Surrogate-model predictions

Calculations on the $\mathrm{Zn_{Ga}}$-$\mathrm{Na_{Ga}}$ complex in indium gallium zinc oxide (space group #10) (ordered alloy) with estimated DFT-HSE06 (remark: shallow levels aren't counted) yield a transition level above valence band (+1/0) of 0.26 eV.
With ML-predicted DFT-HSE06, we obtain for $\mathrm{Te_{i}}$ migration in zircon-type ZrSiO$_4$ (net charge 0) a migration barrier of 0.34 eV.
Calculations on the $\mathrm{Mn_{i}}$-$\mathrm{Si_{Hf}}$ complex in monoclinic hafnium(IV) oxide with estimated DFT-HSE06 yield a binding energy (positive if they attract) (Fermi level at the conduction band's bottom) of 0.53 eV.
Calculations on a pair made of vanadium at an interstitial site and beryllium replacing zinc in zinc monoxide with estimated DFT-HSE06 (remark: shallow levels aren't counted) yield a transition level above valence band (+2/+1) of 1.97 eV.